Neural-network predictions for possibly hypothetical materials (not calculations)

ML-r2SCAN+D4 run on Si2TeSe2 (R-3m) finished: bulk modulus = 35 GPa
ML-r2SCAN run on ScFe2 on InGaAs2(110) finished: interface energy = 0.6 J/m²
ML-PBEsol run on LiTlTe (P4/nmm), (001) surface plane finished: ionization energy = 4.1 eV
ML-r2SCAN+rVV10 with HSE06 band edges run on copper niobium sulfide (P4̄3m), S-site Br (remark: further charges may be stable) finished: transition level above valence band (+1/0) = 1.7 eV
an ML model of a dielectric-dependent hybrid with spin–orbit coupling run on Ca₀.₅Pb₀.₅Zr₀.₇₅Sn₀.₂₅O₃/SrZrₓTi₁₋ₓO₃ (x = 0.5) interface, strained to Ba₀.₅Pb₀.₅SnO₃ (001) (remark: this method failed a lab check) finished: electron barrier from the first layer into the second = -1.0 eV
ML-HSE06+D3 run on Hf₈Te₃ (R3̄m) finished: predicted band gap = 0.0 eV
ML-r2SCAN+rVV10 with HSE06 band edges run on Pt₂Si(100)/Cu₂SiSe₃(010) (remark: this method failed a lab check) finished: electron barrier = 0.7 eV
ML-r2SCAN+rVV10 run on C₅H₅AgO₄ (P2₁), temperature: 300 finished: mean lattice thermal conductivity with one isotope of each element at 300 K by the Boltzmann equation in r2SCAN = 1.0 W/(m K)
ML-r2SCAN+rVV10 run on Zn(C₂H₅N₅)(CO₃) (Pna2₁) finished: bulk modulus = 22 GPa
ML-HSE06 run on In₃O₃(PO₄) (R3m) finished: electronic permittivity = 3.3
ML-r2SCAN+U+rVV10 run on MgNi9O10 (P-1) finished: predicted band gap = 3.4 eV
ML-r2SCAN run on V₄Fe₈Cu₂SiRu (P4mm) finished: plasma frequency = 2.6 eV